Predictions of a model fitted to DFT for possibly hypothetical materials

ordered K1.5Li0.5S (R-3c, No. 167), (11-20) slab | ML-r2SCAN | ionization potential 3.02 eV
a-Te0.88Ta0.08S0.04 | ML-r2SCAN+rVV10 (remark: a learned potential made the glass) | Young's modulus 20.3 GPa